Properties predicted by machine learning for real and hypothetical materials (not first-principles results)

Calculations on Sc3RuMg2Sn3 in P-62m, no. 189 with ML-DFT-r2SCAN yield a permittivity at 633 nm (ε1) of 6.5. Calculations on Sr4SnS6 in Cc, no. 9 with ML-DD-r²SCANH with spin-orbit coupling yield an excess of the least direct gap over the band gap by DD-r2SCANH of 0.000 eV.